Approximate values from a learned model for real and hypothetical materials (not simulated directly)

crystal; symmetry; system; functional; remark; result
WC (10-11) contact on Si2N2O (010); -; -; ML-r2SCAN+rVV10 with HSE06 band edges; this method failed a lab check; Schottky barrier Φ_n 3.83 eV
H15C9S6O5; P2_1/m; -; ML-r2SCAN+rVV10; -; estimated energy band gap 0.08 eV
AgYBaTe3; Cmcm; Cs substitutional on Ba (CsBa), under the most favorable growth conditions for the defect; ML-r2SCAN+rVV10 with HSE06 band edges; further charges may be stable; defect formation energy with E_F halfway between the VBM and CBM -0.09 eV
Au2Pt3Li14B10S10; R-3m; (10-11) facet; ML-r2SCAN+D4; -; γ_surf 0.80 J m-2
WN on a-ZrO2, interfacial oxygen 7 nm⁻²; -; -; ML-r²SCAN; "a learned potential made the glass; this method failed a lab check"; effective work function (EWF) 5.04 eV
Si11S89 glass; -; -; ML-r2SCAN+rVV10; a learned potential made the glass; E_form -0.16 eV/atom
C9H10NO12Pr; P-1; -; ML-r2SCAN+rVV10; 4f levels left out; estimated energy band gap 3.10 eV
SnBa5Te6; C2/m; N substitutional on Te (NTe); ML-r2SCAN+rVV10 with HSE06 band edges; further charges may be stable; transition level ε(0/-1) measured from the VBM 0.78 eV
LaCaSiO4F; C2/c; O vacancy (VO), under the most favorable growth conditions for the defect; ML-r2SCAN with HSE06 band edges; further charges may be stable; defect formation energy with E_F halfway between the VBM and CBM 0.53 eV
amorphous Si81Sc11Zr8 oxynitride with 50% N; -; -; ML-r2SCAN+rVV10; a learned potential made the glass; mass per unit volume 3.10 g/cm3
C15H16N2OS; P2_1; (001) facet; ML-r2SCAN+rVV10; -; γ_surf 0.11 J m-2
EuPd2P2; P4/nmm; (100) surface; ML-r²SCAN; -; γ_surf 0.89 J m-2